crystal; symmetry; case; method; result
Ta(110)/LiF(110) interface; -; -; ML-r2SCAN+rVV10 with HSE06 band edges; electron barrier 4.87 eV
rhombohedral Na5P6S2; No. 166; -; ML-DFT (r2SCAN); bulk modulus 29.2 GPa
rhombohedral Bi2MgCs4; No. 166; -; ML-hybrid DFT (HSE06); estimated band gap 0.81 eV
cubic Fe21W2B6; No. 225; neutral boron vacancy defect (VB), B-rich; ML-DFT (r2SCAN); defect formation energy 1.84 eV